{"compound": "LiTiO(PO₄)", "space_group": "C2/c, monoclinic", "method": "ML-HSE06+D3", "heat of formation [eV atom⁻¹]": -2.79}
{"compound": "SrInIr2", "space_group": "Amm2", "method": "ML-r²SCAN", "heat of formation [eV atom⁻¹]": -0.31}
{"compound": "Nb₁₂VAl₃", "space_group": "Pmmm, orthorhombic", "method": "ML-r²SCAN", "heat of formation [eV atom⁻¹]": -0.17}
{"compound": "La₇ScPd₄O₁₆", "space_group": "I4/mmm, tetragonal", "method": "ML-HSE06", "heat of formation [eV atom⁻¹]": -2.68}